Estimated by a model fitted to DFT

With ML-r²SCAN+rVV10, we obtain for Au (111) on YB₂ (112̄0) a work of separation of 2.86 J/m².
Calculations on Hf₃Te₂ (001) on Ni₃B (011) with ML-r²SCAN+rVV10 yield a work of separation of 1.43 J/m².
With ML-r²SCAN+rVV10, we obtain for ZrRh₃ (111) on MgO₂H₂ (0001) (remark: this method failed a lab check: work of separation) a work of separation of 0.95 J/m².
Calculations on Yb (100) on ZrSi₂ (001) with ML-r²SCAN+rVV10 yield a work of separation of 2.2 J/m².
Calculations on LaPb₃ (110) on LaOF (101) with ML-r²SCAN+rVV10 (remark: this method failed a lab check: work of separation) yield a work of separation of 0.9 J/m².
Calculations on Pm (0001) on InSiTe₃ (0001) with ML-r²SCAN+rVV10 (remark: this method failed a lab check: work of separation) yield a work of separation of 1.95 J/m².
With ML-r²SCAN+rVV10, we obtain for PdSb₂ (111) on CoSn₂ (110) a work of separation of 2.21 J/m².
Calculations on R-3m LiPb(11-20) on P-3m1 La2O2Se(0001) with ML-r²SCAN+rVV10 (remark: this method failed a lab check: work of separation) yield a work of separation of 0.79 J/m².
Calculations on Fm-3m GeTe(100) on R-3m TlBiTe2(10-14) with ML-r²SCAN+rVV10 yield a work of separation of 0.5 J/m².
With ML-r²SCAN+rVV10, we obtain for TaNi₂ (001) on TiC (100) a work of separation of 4.38 J/m².
Calculations on BaNbO₃ (110) on Nb₂O₅ (001) with ML-r²SCAN+rVV10 (remark: this method failed a lab check: work of separation) yield a work of separation of 1.61 J/m².
Calculations on TaN (101̄0) (P6̄2m) on KAgO (110) with ML-r²SCAN+rVV10 (remark: this method failed a lab check: work of separation) yield a work of separation of 3.15 J/m².
With ML-r²SCAN+rVV10, we obtain for NiSi₂ (110) on Pt₃Ge (101) a work of separation of 3.24 J/m².
Calculations on CoSi₂ (111) on BP (100) with ML-r²SCAN+rVV10 (remark: this method failed a lab check: work of separation) yield a work of separation of 2.54 J/m².
With ML-r²SCAN+rVV10, we obtain for Re (0001) on FeAl₃Si₂ (110) a work of separation of 4.23 J/m².
Calculations on Cmcm CaSO4(100) on I-42d AgInSe2(101) with ML-r²SCAN+rVV10 yield a work of separation of 0.27 J/m².
Calculations on TaMoN (001) on BaAgP (101̄0) with ML-r²SCAN+rVV10 (remark: this method failed a lab check: work of separation) yield a work of separation of 0.77 J/m².
With ML-r²SCAN+rVV10, we obtain for Al (111) on LaTe (100) a work of separation of 1.11 J/m².
Calculations on Im-3m Fe(111) on Cmcm YGe3(001) with ML-r²SCAN+rVV10 yield a work of separation of 3.6 J/m².
Calculations on ScSi (111) on RbTbSe₂ (101̄1) with ML-r²SCAN+rVV10 (remark: this method failed a lab check: work of separation) yield a work of separation of 0.64 J/m².
Calculations on Cu₂ZnSnS₄ (001) on Sr₂ZnN₂ (001) with ML-r²SCAN+rVV10 yield a work of separation of 1.49 J/m².
Calculations on LaRu₂ (100) on TmMg (110) with ML-r²SCAN+rVV10 yield a work of separation of 3.1 J/m².
With ML-r²SCAN+rVV10, we obtain for Cu (110) on Zr (0001) a work of separation of 3.59 J/m².
Calculations on Tl(0001) on Li3PO4(110) (lithiophosphate structure) with ML-r²SCAN+rVV10 (remark: this method failed a lab check: a work of adhesion's change between two substrates) yield a work of separation of 0.34 J/m².